Q: What does ML-r²SCAN+rVV10 give for Cs₃Np₂I₉ (space group P6₃/mmc, #194)?
A: The predicted Eg^SOC is 1.51 eV.

Q: What does ML-GW (G₀W₀@r²SCAN) give for Ta₂FeCoSn₂ (space group I-42d, #122)?
A: The predicted Eg^SOC is 0.54 eV.